Crystal, Method, Remark, Work of separation [J/m²]
Pm-3m CoAl(110) on R-3m Sb2Te3(0001), ML-r²SCAN+rVV10, this method failed a lab check, 1.19
face-centered cubic Pt(100) deposited on orthorhombic ScAlN2(010) [wurtzite (10-10)], ML-r²SCAN+rVV10, this method failed a lab check, 3.07
rhombohedral NaInSe2(10-14) deposited on tetragonal MnF2(100), ML-r²SCAN+rVV10, this method failed a lab check, 0.49
"P4/mbm Mo3B2(100) on Fm-3m Cu(111), fit 2", ML-r²SCAN+rVV10, this method failed a lab check, 3.80
face-centered cubic Pd(111) deposited on orthorhombic RuSb2(010), ML-r²SCAN+rVV10, this method failed a lab check, 2.69
"chalcopyrite AgGaTe2(110) deposited on α-W(110), lattice match 3", ML-r²SCAN+rVV10, this method failed a lab check, 2.30
"monoclinic YTaO4(010) deposited on cubic SrTiO3(110), lattice match 2", ML-r²SCAN+rVV10, this method failed a lab check, 1.31
"D8m W5Si3(110) deposited on cubic C(111), lattice match 3", ML-r²SCAN+rVV10, this method failed a lab check, 5.92